Surrogate-model predictions

When CuZn (110) in contact with Nb-terminated NbB2 (0001) is calculated with ML-estimated r²SCAN+rVV10 (remark: this method has passed no lab check, and failed one on pairs that react), the work of separation is 3.97 J/m².